Formula; Symmetry; Method; Remark; Estimated band gap volume deformation potential [eV]
CsTlSbF5; Cmcm, orthorhombic; ML-r²SCAN; -; 0.65
AgF4; P42/mnm, tetragonal; ML-r²SCAN+U+rVV10; -; 0.86
Li2NiMn3Se8; P4332, cubic; ML-r²SCAN+U; -; 0.62
CuHg2BS4; Pmn21, orthorhombic; ML-r²SCAN+rVV10; -; -3.44
Sr6Ni5O15; P321, trigonal; ML-r²SCAN+U; -; 0.25
Be2Ge2AsSb3; C2, monoclinic; ML-r²SCAN; -; 1.05
Ho4Ti3Mn3Cd2S17; Pm, monoclinic; ML-r²SCAN+rVV10; 4f levels left out; 2.70
LaYZn2P2O2; P4mm; ML-r²SCAN; -; 0.84